Rh(001) on TaN(11−20) (ε-TaN structure) | ML-r²SCAN+rVV10 (remark: this method failed a lab check) | interfacial work of separation 3.38 J/m^2